Estimates from a network trained on simulations for known or invented materials

- I4_1/a CaZnF4(001) on P2_1/c As2Se3(010): ML-r2SCAN+rVV10 interface dipole 0.14 eV
- Pcca BiGaO3(001) on P-3m1 Mg3Nb6O11(11-20): ML-r2SCAN+rVV10 interface dipole 0.88 eV
- Fm-3m PbS(100) on Imma SiB3(010), fit 2: ML-r2SCAN+rVV10 interface dipole -0.82 eV
- Pnnm CaCl2(010) on P3_121 AlPO4(10-10): ML-r2SCAN+rVV10 interface dipole -0.28 eV
- P6_3/mmc TaS2(0001) on F-43m GaAs(111)B, coincidence cell 2: ML-r2SCAN+rVV10 interface dipole 1.20 eV
- P21/m HfS3(001) on P42/mnm TiO2(110), fit 2: ML-r2SCAN+rVV10 interface dipole -0.05 eV
- P2/c ZnWO4(110) on I4/mmm OsAl2(101), coincidence cell 3: ML-r2SCAN+rVV10 interface dipole 0.99 eV
- P-3m1 La2O2S(0001) on P6_3mc ZnS(0001)A [4H polytype]: ML-r2SCAN+rVV10 interface dipole -1.20 eV